Estimates for ideal, clean interfaces

formula & functional & interfacial work of separation [J m-2] \\
\hline
P41212 SiO2(001) on P4/nmm LiOH(001) & surrogate r2SCAN+rVV10 & 2.2 \\